Estimated by a model fitted to DFT

Calculations on Fm-3m Rb2O(111) with a P63/mmc Ti3SiC2(0001) overlayer with ML-predicted r2SCAN+rVV10 (remark: this method failed a lab check: work of separation) yield a work of separation (WoS) of 0.65 J m⁻².

Calculations on Fm-3m SrF2(111) with a Pm-3m ThTe(111) overlayer with ML-predicted r2SCAN+rVV10 (remark: this method failed a lab check: work of separation) yield a work of separation (WoS) of 0.67 J m⁻².